At the ML-r2SCAN+rVV10 level, Sb3 Se6 Sm1 (P2_1/m) shows an E_f of -0.75 eV per atom.